# Properties predicted by machine learning for possibly hypothetical materials (not calculations)

Formula  Method  Remark  Result
InₓAl₁₋ₓAs (x = 0.0625)–InₓAl₁₋ₓSb (x = 0.1875) heterointerface on InP(001)  ML-HSE06 with spin–orbit coupling  this method failed a lab check  valence band offset (In₀.₀₆₂₅Al₀.₉₃₇₅As relative to In₀.₁₈₇₅Al₀.₈₁₂₅Sb) -0.96 eV
GaAs–AlₓGa₁₋ₓAs (x = 0.8125) heterointerface on InP(110)  ML-HSE06 with spin–orbit coupling  this method failed a lab check  valence band offset (GaAs relative to Al₀.₈₁₂₅Ga₀.₁₈₇₅As) 0.45 eV
In₀.₃₇₅Al₀.₃₇₅Ga₀.₂₅P–Ge heterointerface on AlAs₀.₆₂₅P₀.₃₇₅(001)  ML-HSE06 with spin–orbit coupling  this method failed a lab check  valence band offset (In₀.₃₇₅Al₀.₃₇₅Ga₀.₂₅P relative to Ge) -1.31 eV
GaSb–InₓAl₁₋ₓAs (x = 0.75) heterointerface on InAs(110)  ML-HSE06 with spin–orbit coupling  this method failed a lab check  valence band offset (GaSb relative to In₀.₇₅Al₀.₂₅As) 0.72 eV
ZnₓCd₁₋ₓS (x = 0.6875)–InₓGa₁₋ₓP (x = 0.4375) heterointerface on In₀.₀₆₂₅Al₀.₉₃₇₅As(001)  ML-HSE06 with spin–orbit coupling  this method failed a lab check  valence band offset (Zn₀.₆₈₇₅Cd₀.₃₁₂₅S relative to In₀.₄₃₇₅Ga₀.₅₆₂₅P) -0.91 eV
Si₀.₂₁₈₇₅Ge₀.₆₅₆₂₅Sn₀.₁₂₅–Si₁₋ₓGeₓ (x = 0.65625) heterointerface on Si₀.₅Ge₀.₅(001)  ML-HSE06 with spin–orbit coupling  this method failed a lab check  valence band offset (Si₀.₂₁₈₇₅Ge₀.₆₅₆₂₅Sn₀.₁₂₅ relative to Si₀.₃₄₃₇₅Ge₀.₆₅₆₂₅) 0.42 eV
In₀.₅₆₂₅Al₀.₄₃₇₅As₀.₆₈₇₅P₀.₃₁₂₅–InP heterointerface on GaAs(001)  ML-HSE06 with spin–orbit coupling  this method failed a lab check  valence band offset (In₀.₅₆₂₅Al₀.₄₃₇₅As₀.₆₈₇₅P₀.₃₁₂₅ relative to InP) 0.10 eV
In₀.₁₈₇₅Al₀.₇₅Ga₀.₀₆₂₅As–InAs₁₋ₓPₓ (x = 0.375) heterointerface on GaAs₀.₃₁₂₅P₀.₆₈₇₅(001)  ML-HSE06 with spin–orbit coupling  this method failed a lab check  valence band offset (In₀.₁₈₇₅Al₀.₇₅Ga₀.₀₆₂₅As relative to InAs₀.₆₂₅P₀.₃₇₅) -0.46 eV
MgS₀.₂₅Se₀.₆₈₇₅Te₀.₀₆₂₅–GaAs₁₋ₓSbₓ (x = 0.375) heterointerface on GaAs₀.₀₆₂₅Sb₀.₉₃₇₅(001)  ML-HSE06 with spin–orbit coupling  this method failed a lab check  valence band offset (MgS₀.₂₅Se₀.₆₈₇₅Te₀.₀₆₂₅ relative to GaAs₀.₆₂₅Sb₀.₃₇₅) -1.91 eV
InₓGa₁₋ₓP (x = 0.5)–InAs₁₋ₓPₓ (x = 0.8125) heterointerface on InP(001)  ML-HSE06 with spin–orbit coupling  this method failed a lab check  valence band offset (In₀.₅Ga₀.₅P relative to InAs₀.₁₈₇₅P₀.₈₁₂₅) 0.06 eV
In0.1875Al0.125Ga0.6875As/MgS on GaAs(001)  ML-HSE06 with spin–orbit coupling  this method failed a lab check  valence band offset (In₀.₁₈₇₅Al₀.₁₂₅Ga₀.₆₈₇₅As relative to MgS) 2.52 eV
AlP₁₋ₓSbₓ (x = 0.1875)–InₓGa₁₋ₓAs (x = 0.3125) heterointerface on In₀.₈₁₂₅Ga₀.₁₈₇₅P(110)  ML-HSE06 with spin–orbit coupling  this method failed a lab check  valence band offset (AlP₀.₈₁₂₅Sb₀.₁₈₇₅ relative to In₀.₃₁₂₅Ga₀.₆₈₇₅As) -0.36 eV